Estimates for ideal, clean interfaces

1. CuScO₂(11-22) with a CoAl₂O₄(100) overlayer: ML-r²SCAN+rVV10 work of separation 2.8 J/m^2
2. Ta₃B₂(100) with a VN(100) overlayer: ML-r²SCAN+rVV10 work of separation 3.3 J/m^2
3. CsGeI₃(11-20) with a BeS(110) overlayer: ML-r²SCAN+rVV10 work of separation 0.3 J/m^2
4. P63/mmc Ho(10-11) on Pm-3m ScPt(110): ML-r²SCAN+rVV10 work of separation 2.6 J/m^2
5. SnSe(100) (Pnma) with a Rh(100) overlayer: ML-r²SCAN+rVV10 (remark: this method failed a lab check: work of separation) work of separation 2.2 J/m^2
6. NaBr(100) with a CaAgAs(10-10) overlayer: ML-r²SCAN+rVV10 work of separation 0.5 J/m^2
7. Li(110)/Si-terminated La₂SiO₅(010): ML-r²SCAN+rVV10 (remark: this method failed a lab check: a work of adhesion's change between two substrates) work of separation 1 J/m^2
8. YGe(111) with an Ir₄Si₅(001) overlayer: ML-r²SCAN+rVV10 work of separation 2.4 J/m^2
9. AlN(10-10) with a LiI(100) overlayer: ML-r²SCAN+rVV10 work of separation 0.8 J/m^2
10. TiS₃(001) with a Cu(110) overlayer: ML-r²SCAN+rVV10 (remark: this method failed a lab check: work of separation) work of separation 1.5 J/m^2
11. Ru₂B₃(10-11) with a LaRh(010) overlayer: ML-r²SCAN+rVV10 work of separation 3.1 J/m^2
12. I-42d CuBSe2(110) on Fd-3m C(110): ML-r²SCAN+rVV10 work of separation 1.5 J/m^2
13. C2/c Ba2ZnO3(001) on Fd-3m Si(100): ML-r²SCAN+rVV10 work of separation 1.4 J/m^2
14. ThNi₂(10-10) with a Nb₃Si₂(110) overlayer: ML-r²SCAN+rVV10 work of separation 5 J/m^2
15. Si₂CN₄(100) with a BaSe(100) overlayer: ML-r²SCAN+rVV10 work of separation 0.8 J/m^2
16. Zr(0001) on Ca-ended CaSnO3(010) (orthorhombic perovskite structure): ML-r²SCAN+rVV10 (remark: this method failed a lab check: a work of adhesion's change between two substrates) work of separation 2 J/m^2
17. P4/nmm CuMnAs(100) on P63mc Ru7B3(0001): ML-r²SCAN+rVV10 work of separation 4.1 J/m^2
18. Im-3m W(111) on R-3m RbTmO2(0001): ML-r²SCAN+rVV10 (remark: this method failed a lab check: work of separation) work of separation 0.4 J/m^2
19. Ag₂BaSnS₄(010) with a NaYS₂(0001) overlayer: ML-r²SCAN+rVV10 work of separation 0.3 J/m^2
20. ThRh₃(100) with an IrSi(011) overlayer: ML-r²SCAN+rVV10 work of separation 4.4 J/m^2
21. Li₃As(0001) with a cubic TaN(100) overlayer: ML-r²SCAN+rVV10 (remark: this method failed a lab check: work of separation) work of separation 1 J/m^2
22. CaMg₂N₂(0001) with an IrO₂(100) overlayer: ML-r²SCAN+rVV10 (remark: this method failed a lab check: work of separation) work of separation 1.8 J/m^2
23. TlBr(110) with a Ca₃WO₆(001) overlayer: ML-r²SCAN+rVV10 work of separation 0.8 J/m^2
24. Fe₃O₄(111) with a Pt₂Te₃(0001) overlayer: ML-r²SCAN+rVV10 work of separation 0.8 J/m^2
25. I4/mcm Zr2Ni(110) on Pm-3m YZn(100): ML-r²SCAN+rVV10 work of separation 3.1 J/m^2
26. K(110) on MgWO4(010) (wolframite structure): ML-r²SCAN+rVV10 (remark: this method failed a lab check: a work of adhesion's change between two substrates) work of separation 0.6 J/m^2
27. LaCuO₃(11-20) with a ScB₂(10-11) overlayer: ML-r²SCAN+rVV10 work of separation 5.1 J/m^2
28. TmIn₃(111) with a Pd₂Si(0001) overlayer: ML-r²SCAN+rVV10 work of separation 2.6 J/m^2
29. Cmcm NbB(001) on P63/mmc Lu(10-10): ML-r²SCAN+rVV10 work of separation 3.7 J/m^2
30. KDyS₂(0001) with a Tm(0001) overlayer: ML-r²SCAN+rVV10 (remark: this method failed a lab check: work of separation) work of separation 0.3 J/m^2
31. CuFeO₂(01-12) with an Ag₂F(01-11) overlayer: ML-r²SCAN+rVV10 (remark: this method failed a lab check: work of separation) work of separation 1.6 J/m^2
32. Ni₂Ge(100) with a ZrGe(001) overlayer: ML-r²SCAN+rVV10 work of separation 3.1 J/m^2